Machine-learning estimates, not calculations

According to surrogate HSE06, a defect pair of Re substituting for Hf and interstitial vanadium in hafnium(IV) oxide (#29) has a binding energy (positive if they attract) (Re_Hf(-3) + vanadium_i(-1) → Re_Hf–vanadium_i(-4)) of 1.16 eV.